These calculated values have been blurred a little, so none is exact

Crystal  System  Functional  Remark  Binding energy (neutral pair from neutral constituents, isolated defects minus complex) [eV]
4H-SiC  V_Si-Ge_Si associate  approximate DFT-HSE06  Ge_Si–v_Si(0) can rearrange into a lower defect; Ge_Si–v_Si can rearrange into a lower defect; v_Si can rearrange into a lower defect  0.13